Estimated by a model fitted to DFT

Formula & Space group & Case & Theory & Result \\
\hline
monoclinic hafnium(IV) oxide (HfO2) & P2_1/c, monoclinic & interstitial As diffusion, monoclinic, q = +1 & ML-HSE06 & migration barrier 2.84 eV \\
4H-SiC & P63mc & Al on Si's site next to interstitial K & surrogate HSE06 & Eb for Al_Si¹⁻ + K_i¹⁺ ⇌ (Al_Si–K_i)⁰ (isolated defects minus complex) 0.66 eV \\